Task: estimate the ML-r2SCAN+rVV10 with HSE06 band edges result for a trigonal SiO₂(101̄0)/orthorhombic TlI(010) stack.
Answer: valence offset (film less substrate) -3.34 eV

Q: What does ML-r2SCAN+rVV10 with HSE06 band edges give for a tetragonal ZrO₂(100)/tetragonal CuGaS₂(110) stack, coincidence cell 2?
A: The valence offset (film less substrate) is -3.09 eV.

Task: estimate the ML-r2SCAN+rVV10 with HSE06 band edges result for an orthorhombic InGaN₂(100) [wurtzite (11-20)]/tetragonal CuGaS₂(110) stack.
Answer: valence offset (film less substrate) -0.51 eV

Task: estimate the ML-r2SCAN+rVV10 with HSE06 band edges result for P42/mnm ZnF2(110) on Pn-3m Cu2O(110).
Answer: valence offset (film less substrate) -4.21 eV

Q: What does ML-r2SCAN+rVV10 with HSE06 band edges give for I41/amd BaCu2O2(100) on P42/mnm MgH2(101)?
A: The valence offset (film less substrate) is 1.46 eV.

Task: estimate the ML-r2SCAN+rVV10 with HSE06 band edges result for I-4 ZnAl2Se4(001) on P-4m2 HgCdTe2(001) [zincblende (100)].
Answer: valence offset (film less substrate) -0.70 eV

Q: What does ML-r2SCAN+rVV10 with HSE06 band edges give for P63/m PrBr3(10-10) on R-3 CaSnO3(0001) (remark: 4f levels left out)?
A: The valence offset (film less substrate) is -1.78 eV.

Task: estimate the ML-r2SCAN+rVV10 with HSE06 band edges result for a trigonal SrSb₂O₆(101̄2)/tetragonal CaO₂(001) stack.
Answer: valence offset (film less substrate) -1.40 eV

Task: estimate the ML-r2SCAN+rVV10 with HSE06 band edges result for a cubic ScAuSn(100)/trirutile MgSb₂O₆(001) stack, coincidence cell 3.
Answer: valence offset (film less substrate) 3.24 eV

Q: What does ML-r2SCAN+rVV10 with HSE06 band edges give for P63mc InN(10-10) on F-43m BeSe(110), fit 2?
A: The valence offset (film less substrate) is -0.19 eV.

Task: estimate the ML-r2SCAN+rVV10 with HSE06 band edges result for a trigonal Ge₂Sb₂Te₅(0001)/monoclinic HfZrO₄(102̄) [ferroelectric hafnia (210)] stack.
Answer: valence offset (film less substrate) 2.56 eV

Task: estimate the ML-r2SCAN+rVV10 with HSE06 band edges result for a cubic BeSe(110)/hexagonal InN(0001)A stack.
Answer: valence offset (film less substrate) 0.02 eV

Q: What does ML-r2SCAN+rVV10 with HSE06 band edges give for Fdd2 PtF4(010) on P63/mmc MoSe2(0001)?
A: The valence offset (film less substrate) is -2.06 eV.

Q: What does ML-r2SCAN+rVV10 with HSE06 band edges give for a trigonal Ho₂O₂Se(011̄1)/rhombohedral Fe₂O₃(011̄2) stack, coincidence cell 2 (remark: 4f levels left out)?
A: The valence offset (film less substrate) is 1.46 eV.

Q: What does ML-r2SCAN+rVV10 with HSE06 band edges give for Fd-3m Si(111) on I4/mmm Sr4As2O(001)?
A: The valence offset (film less substrate) is 0.68 eV.

Task: estimate the ML-r2SCAN+rVV10 with HSE06 band edges result for a tetragonal NbO₂(101)/rhombohedral MgCN₂(011̄2) stack.
Answer: valence offset (film less substrate) 1.71 eV

Q: What does ML-r2SCAN+rVV10 with HSE06 band edges give for a cubic GaAs(110)/orthorhombic MgSiN₂(010) stack?
A: The valence offset (film less substrate) is 2.12 eV.

Task: estimate the ML-r2SCAN+rVV10 with HSE06 band edges result for a tetragonal Bi₂OS₂(001)/Cu₃TiTe₄(110) (P4̄3m) stack.
Answer: valence offset (film less substrate) -0.81 eV

Task: estimate the ML-r2SCAN+rVV10 with HSE06 band edges result for a tetragonal Ca₄Sb₂O(001)/cubic C(100) stack.
Answer: valence offset (film less substrate) 0.63 eV

Task: estimate the ML-r2SCAN+rVV10 with HSE06 band edges result for Fm-3m Ba2MgWO6(100) on P63/mmc AgCoO2(10-10).
Answer: valence offset (film less substrate) -0.56 eV

Task: estimate the ML-r2SCAN+rVV10 with HSE06 band edges result for a rhombohedral RbTbSe₂(101̄1)/tetragonal YPO₄(100) stack (remark: 4f levels left out).
Answer: valence offset (film less substrate) 3.36 eV

Q: What does ML-r2SCAN+rVV10 with HSE06 band edges give for C2/m PaOBr3(001) on P63cm YInO3(10-10)?
A: The valence offset (film less substrate) is -0.86 eV.

Q: What does ML-r2SCAN+rVV10 with HSE06 band edges give for P-4m2 InGaAs2(001) [zincblende (100)] on F-43m ZnS(110)?
A: The valence offset (film less substrate) is 1.59 eV.

Task: estimate the ML-r2SCAN+rVV10 with HSE06 band edges result for a rhombohedral ScBO₃(101̄4)/tetragonal AlInP₂(112) [zincblende (110)] stack.
Answer: valence offset (film less substrate) -3.34 eV

Task: estimate the ML-r2SCAN+rVV10 with HSE06 band edges result for Fm-3m KBr(100) on F-43m AlSb(110).
Answer: valence offset (film less substrate) -3.08 eV

Task: estimate the ML-r2SCAN+rVV10 with HSE06 band edges result for a tetragonal InGaP₂(001) [zincblende (100)]/TiO₂(100) (P4₂/mnm) stack.
Answer: valence offset (film less substrate) 2.78 eV

Q: What does ML-r2SCAN+rVV10 with HSE06 band edges give for a post-perovskite CaPtO₃(011)/orthorhombic BaSiO₃(001) stack?
A: The valence offset (film less substrate) is 1.26 eV.

Q: What does ML-r2SCAN+rVV10 with HSE06 band edges give for a hexagonal GaN(112̄0)/orthorhombic Ge₂ON₂(110) stack?
A: The valence offset (film less substrate) is 1.30 eV.

Task: estimate the ML-r2SCAN+rVV10 with HSE06 band edges result for a rhombohedral CdCN₂(112̄0)/cubic Mg₂Sn(111) stack.
Answer: valence offset (film less substrate) -2.39 eV

Task: estimate the ML-r2SCAN+rVV10 with HSE06 band edges result for a monoclinic AlNbO₄(201̄)/trigonal Sm₂O₂Se(011̄1) stack (remark: 4f levels left out).
Answer: valence offset (film less substrate) -1.82 eV

Task: estimate the ML-r2SCAN+rVV10 with HSE06 band edges result for a trigonal GaPO₄(0001)/cubic CaSe(100) stack.
Answer: valence offset (film less substrate) -3.15 eV

Task: estimate the ML-r2SCAN+rVV10 with HSE06 band edges result for a rhombohedral CaSnF₆(011̄2)/tetragonal CuInS₂(110) stack.
Answer: valence offset (film less substrate) -5.76 eV